Estimated by a model fitted to DFT

surrogate r²SCAN+rVV10 run on Sr2Sn(001) on a Cu2CdSnS4(001) substrate finished: work of separation = 1.3 J/m²
surrogate r²SCAN+rVV10 run on Ni2In3(0001) on an AlSb(111)A substrate (remark: this method failed a lab check: work of separation) finished: work of separation = 1.4 J/m²
surrogate r²SCAN+rVV10 run on Pd4S(001) on a Ni(100) substrate finished: work of separation = 3.6 J/m²
surrogate r²SCAN+rVV10 run on TaGe2(10-10) on a FePd(001) substrate finished: work of separation = 4.1 J/m²